ML estimates for possibly hypothetical materials (not first-principles results)

ML-r2SCAN+rVV10 gives amorphous B51H49 oxide (remark: a learned potential made the glass) a density ρ of 2.38 g/cm^3.